ML estimates for possibly hypothetical materials (not first-principles results)

| Compound | Space group | System | Theory | Remark | Result |
|---|---|---|---|---|---|
| Na3ScO3 | R-3 | (11-23) facet | ML-DFT-r2SCAN | - | surface energy 0.64 J/m² |
| LaPd5 on InP(110) | - | - | ML-r²SCAN with HSE06 band edges | this method failed a lab check | electron barrier 0.35 eV |
| CsRb2OsO4 | I-4m2 | - | ML-DFT-r2SCAN | - | hole mass 24.6 m_e |
| Fe2(SeO4)3 | R-3 | - | ML-DFT-HSE06 | - | electronic permittivity 3.27 |